Machine-learning estimates, not calculations

According to ML-r²SCAN+rVV10, Fd-3m Ge(110) on Pnma NdRhO3(001) has a separation work of 2.06 J/m^2.
According to ML-r²SCAN+rVV10, Pt2B(0001) on Na2O(111) (remark: this method failed a lab check: work of separation) has a separation work of 0.84 J/m^2.
According to ML-r²SCAN+rVV10, Bi2TeO5(100) on BaMoO4(001) has a separation work of 0.53 J/m^2.
At the ML-r²SCAN+rVV10 level, ScGe2(010) on ZnTe(100) (remark: this method failed a lab check: work of separation) shows a separation work of 1.2 J/m^2.